# A fitted model's guesses for known or invented materials

[ML-r2SCAN] NbTi2Si6 in #21: Fermi-level density of states = 0.287 per eV per atom
[ML-r2SCAN] CuIr2Y2 in #15: fraction of incident sunlight absorbed by an opaque specimen = 45.7 %
[ML-r2SCAN] BaNiIrGa in R3: ωp,min = 1.63 eV
[ML-r2SCAN] Ni21Cu3Ge32 in #65, neutral Ni vacancy, Ni-rich conditions: unrelaxed E_form = 1.30 eV
[ML-r2SCAN + SOC] BiScF6 in #38: conduction-band spin splitting = 122.7 meV
[ML-r2SCAN] Au9Cd3Mn6Ba5 in #123: net magnetic moment μ = 0.001 Bohr magnetons per atom
[ML-r2SCAN] Hf32TeRh7C4 in #216: Pugh ratio (K/G) = 2.34
[ML-HSE06] Si2O3(SO4) in Pmn21: αe = 9.4 Å³ per formula unit
[ML-r2SCAN] Al3Rh2Ca in #191: unscreened Drude plasma energy = 4.48 eV
[ML-r2SCAN] SiAsN3 in P21: maximum effective transverse piezoelectric coefficient e31,f = 0.50 C/m2
[ML-r2SCAN] Zn10Rh2Ca in #69: energy width ΔE of the hyperbolic window = 0.000 eV
[ML-r2SCAN+U and HSE06] CrScSrO4 in #36: largest longitudinal piezoelectric charge coefficient = 5.2 pC/N